Approximate values from a learned model for known or invented materials.

ML-HSE06 + spin-orbit coupling run on InxGa1−xP (x = 0.125)/Al0.3125Ga0.6875As0.8125P0.1875, strained to GaP (110) finished: predicted first layer's gap = 2.00 eV
ML-HSE06 + spin-orbit coupling run on GaSb/In0.375Al0.625As0.375Sb0.625, strained to AlSb (001) finished: predicted first layer's gap = 0.461 eV
ML-HSE06 + spin-orbit coupling run on ZnxCd1−xSe (x = 0.5)/Hg0.125Zn0.6875Cd0.1875Se, strained to InP (001) finished: predicted first layer's gap = 1.74 eV
ML-HSE06 + spin-orbit coupling run on GaAs1−xSbx (x = 0.5)/In0.5Al0.375Ga0.125As, strained to GaSb (110) finished: predicted first layer's gap = 0.261 eV
ML-HSE06 + spin-orbit coupling run on In0.5625Al0.1875Ga0.25As/HgxMg1−xS (x = 0.25), strained to Hg0.5Mg0.5Se (001) finished: predicted first layer's gap = 0.72 eV
ML-HSE06 + spin-orbit coupling run on GaSb/GaAs1−xSbx (x = 0.1875), strained to InP (110) finished: predicted first layer's gap = 0.507 eV
ML-HSE06 + spin-orbit coupling run on In0.5Al0.0625Ga0.4375As/In0.4375Al0.3125Ga0.25As on InP(001) finished: predicted first layer's gap = 0.74 eV
ML-HSE06 + spin-orbit coupling run on GaN/InxAl1−xN (x = 0.0625), strained to AlN (10−10) finished: predicted first layer's gap = 3.38 eV
ML-HSE06 + spin-orbit coupling run on AlAs1−xSbx (x = 0.125)/In0.0625Al0.9375P0.6875Sb0.3125, strained to GaAs (001) finished: predicted first layer's gap = 1.63 eV
ML-HSE06 + spin-orbit coupling run on ZnTe/ZnSe1−xTex (x = 0.625), strained to ZnTe (001) finished: predicted first layer's gap = 2.00 eV
ML-HSE06 + spin-orbit coupling run on ZnS0.3125Se0.6875/ZnS0.875Se0.125 on Al0.1875Ga0.8125Sb(001) finished: predicted first layer's gap = 1.15 eV
ML-HSE06 + spin-orbit coupling run on CdTe/GaP, strained to In0.125Ga0.875P (001) finished: predicted first layer's gap = 0.450 eV
ML-HSE06 + spin-orbit coupling run on ZnS0.5625Te0.4375/Si0.03125Ge0.96875 on Hg0.5625Zn0.4375Se(001) finished: predicted first layer's gap = 1.81 eV
ML-HSE06 + spin-orbit coupling run on AlAs/AlxGa1−xN (x = 0.3125), strained to Al0.5Ga0.5N (0001) finished: predicted first layer's gap = 2.00 eV
ML-HSE06 + spin-orbit coupling run on GaAs1−xSbx (x = 0.1875)/In0.1875Al0.8125As0.5625P0.4375, strained to Al0.125Ga0.875P (110) finished: predicted first layer's gap = 0.69 eV
ML-HSE06 + spin-orbit coupling run on InxGa1−xAs (x = 0.4375)/In0.375Ga0.625As0.125P0.875, strained to GaAs (001) finished: predicted first layer's gap = 0.80 eV